Machine-learning estimates, not calculations

* P213 RhSi(110) on P63/mmc Ti3SiC2(0001): estimated r²SCAN+rVV10 ideal work of separation 4.22 J/m^2
* Pb(111)/MgWO4(−111) interface: estimated r²SCAN+rVV10 (remark: this method failed a lab check: a work of adhesion's change between two substrates) ideal work of separation 0.35 J/m^2
* Pm-3m HfIr3(100) on Pnma Ir2Si(001): estimated r²SCAN+rVV10 ideal work of separation 4.97 J/m^2
* NiSi2(111) (Fm-3m) with an Y4C5(110) (Pbam) overlayer: estimated r²SCAN+rVV10 ideal work of separation 2.2 J/m^2
* Ru(0001)/PbF2(111) interface: estimated r²SCAN+rVV10 (remark: this method failed a lab check: a work of adhesion's change between two substrates) ideal work of separation 1.03 J/m^2
* KPrS2(10-14) (R-3m) with a ZnTe(110) (F-43m) overlayer: estimated r²SCAN+rVV10 ideal work of separation 0.4 J/m^2
* SrHCl(001) (P4/nmm) with a V3S(110) (I-42m) overlayer: estimated r²SCAN+rVV10 (remark: this method failed a lab check: work of separation) ideal work of separation 0.45 J/m^2
* Ru2Si(001) (Pnma) with a Nb(100) (Im-3m) overlayer: estimated r²SCAN+rVV10 ideal work of separation 4.94 J/m^2
* P-62m Pt2Ge(10-10) on Pm-3n V3Sn(100): estimated r²SCAN+rVV10 ideal work of separation 4.28 J/m^2
* Ag2SO4(001) (Fddd) with a Ca2SnO4(010) (Pbam) overlayer: estimated r²SCAN+rVV10 ideal work of separation 1.07 J/m^2
* CsHgF3(110) (Pm-3m) with a Lu(0001) (P63/mmc) overlayer: estimated r²SCAN+rVV10 (remark: this method failed a lab check: work of separation) ideal work of separation 4.82 J/m^2
* I-42d AgGaTe2(110) on C2/c LuNbO4(010): estimated r²SCAN+rVV10 ideal work of separation 0.23 J/m^2